GaAs0.9375P0.0625/GaAs on In0.6875Al0.3125P(001) was studied in ML-HSE06 with spin–orbit coupling (remark: this method failed a lab check), where its valence band discontinuity ΔE<sub>v</sub> (positive if higher in GaAs<sub>0.9375</sub>P<sub>0.0625</sub>) equals -0.01 eV.

Within ML-HSE06 with spin–orbit coupling, a Ge<sub>0.75</sub>Si<sub>0.25</sub>/AlSb<sub>0.4375</sub>P<sub>0.5625</sub> heterostructure on a (001) GaAs substrate (remark: this method failed a lab check) is found to have a valence band discontinuity ΔE<sub>v</sub> (positive if higher in Si<sub>0.25</sub>Ge<sub>0.75</sub>) of 0.46 eV.

Within ML-HSE06 with spin–orbit coupling, a Zn<sub>0.1875</sub>Cd<sub>0.125</sub>Mg<sub>0.6875</sub>S/MgS<sub>0.3125</sub>Se<sub>0.4375</sub>Te<sub>0.25</sub> heterostructure on a (110) GaAs<sub>0.625</sub>Sb<sub>0.375</sub> substrate (remark: this method failed a lab check) is found to have a valence band discontinuity ΔE<sub>v</sub> (positive if higher in Zn<sub>0.1875</sub>Cd<sub>0.125</sub>Mg<sub>0.6875</sub>S) of -0.93 eV.

Within ML-HSE06 with spin–orbit coupling, a Ga<sub>0.875</sub>Al<sub>0.125</sub>As/Ge<sub>0.375</sub>Si<sub>0.625</sub> heterostructure on a (001) GaAs substrate (remark: this method failed a lab check) is found to have a valence band discontinuity ΔE<sub>v</sub> (positive if higher in Al<sub>0.125</sub>Ga<sub>0.875</sub>As) of -0.20 eV.

a Ga<sub>0.5625</sub>In<sub>0.4375</sub>P/Al<sub>0.5</sub>In<sub>0.5</sub>P heterostructure on a (001) ZnSe substrate was studied in ML-HSE06 with spin–orbit coupling (remark: this method failed a lab check), where its valence band discontinuity ΔE<sub>v</sub> (positive if higher in In<sub>0.4375</sub>Ga<sub>0.5625</sub>P) equals 0.27 eV.

Within ML-HSE06 with spin–orbit coupling, a ZnSe/Al<sub>0.625</sub>Ga<sub>0.375</sub>As<sub>0.5</sub>P<sub>0.5</sub> heterostructure on a (001) GaAs substrate (remark: this method failed a lab check) is found to have a valence band discontinuity ΔE<sub>v</sub> (positive if higher in ZnSe) of -0.45 eV.

a Zn<sub>0.8125</sub>Mg<sub>0.1875</sub>O/Ga<sub>0.125</sub>Al<sub>0.875</sub>N heterostructure on a (0001) GaN substrate was studied in ML-HSE06 with spin–orbit coupling (remark: this method failed a lab check), where its valence band discontinuity ΔE<sub>v</sub> (positive if higher in Mg<sub>0.1875</sub>Zn<sub>0.8125</sub>O) equals 0.44 eV.

a GaSb<sub>0.6875</sub>As<sub>0.3125</sub>/In<sub>0.75</sub>Ga<sub>0.25</sub>As<sub>0.1875</sub>P<sub>0.8125</sub> heterostructure on a (001) Al<sub>0.6875</sub>Ga<sub>0.3125</sub>Sb substrate was studied in ML-HSE06 with spin–orbit coupling (remark: this method failed a lab check), where its valence band discontinuity ΔE<sub>v</sub> (positive if higher in GaAs<sub>0.3125</sub>Sb<sub>0.6875</sub>) equals 0.55 eV.

an InP<sub>0.625</sub>As<sub>0.375</sub>/In<sub>0.4375</sub>Ga<sub>0.5625</sub>As<sub>0.0625</sub>Sb<sub>0.9375</sub> heterostructure on a (001) In<sub>0.3125</sub>Ga<sub>0.6875</sub>Sb substrate was studied in ML-HSE06 with spin–orbit coupling (remark: this method failed a lab check), where its valence band discontinuity ΔE<sub>v</sub> (positive if higher in InAs<sub>0.375</sub>P<sub>0.625</sub>) equals -0.57 eV.

Within ML-HSE06 with spin–orbit coupling, GaAs0.0625P0.9375/GaP on GaAs0.25P0.75(001) (remark: this method failed a lab check) is found to have a valence band discontinuity ΔE<sub>v</sub> (positive if higher in GaAs<sub>0.0625</sub>P<sub>0.9375</sub>) of 0.03 eV.

an Al<sub>0.125</sub>Ga<sub>0.875</sub>As<sub>0.25</sub>P<sub>0.75</sub>/CdS heterostructure on a (110) GaSb substrate was studied in ML-HSE06 with spin–orbit coupling (remark: this method failed a lab check), where its valence band discontinuity ΔE<sub>v</sub> (positive if higher in Al<sub>0.125</sub>Ga<sub>0.875</sub>As<sub>0.25</sub>P<sub>0.75</sub>) equals 1.26 eV.

an Al<sub>0.25</sub>In<sub>0.75</sub>P/Ga<sub>0.5</sub>In<sub>0.5</sub>P heterostructure on a (001) InP substrate was studied in ML-HSE06 with spin–orbit coupling (remark: this method failed a lab check), where its valence band discontinuity ΔE<sub>v</sub> (positive if higher in In<sub>0.75</sub>Al<sub>0.25</sub>P) equals -0.24 eV.

Within ML-HSE06 with spin–orbit coupling, a GaAs/In<sub>0.3125</sub>Al<sub>0.6875</sub>As<sub>0.75</sub>Sb<sub>0.25</sub> heterostructure on a (001) In<sub>0.25</sub>Ga<sub>0.75</sub>As substrate (remark: this method failed a lab check) is found to have a valence band discontinuity ΔE<sub>v</sub> (positive if higher in GaAs) of -0.03 eV.

a Ga<sub>0.125</sub>In<sub>0.875</sub>As/Cd<sub>0.9375</sub>Mg<sub>0.0625</sub>S<sub>0.3125</sub>Se<sub>0.5625</sub>Te<sub>0.125</sub> heterostructure on a (001) InP substrate was studied in ML-HSE06 with spin–orbit coupling (remark: this method failed a lab check), where its valence band discontinuity ΔE<sub>v</sub> (positive if higher in In<sub>0.875</sub>Ga<sub>0.125</sub>As) equals 0.76 eV.

Within ML-HSE06 with spin–orbit coupling, InAs/Zn0.4375Cd0.3125Mg0.25Se0.5625Te0.4375 on Hg0.125Cd0.875S(001) (remark: this method failed a lab check) is found to have a valence band discontinuity ΔE<sub>v</sub> (positive if higher in InAs) of 0.58 eV.

Cd0.5625Mg0.4375Te/Cd0.6875Mg0.3125Te on CdTe(001) was studied in ML-HSE06 with spin–orbit coupling (remark: this method failed a lab check), where its valence band discontinuity ΔE<sub>v</sub> (positive if higher in Cd<sub>0.5625</sub>Mg<sub>0.4375</sub>Te) equals -0.08 eV.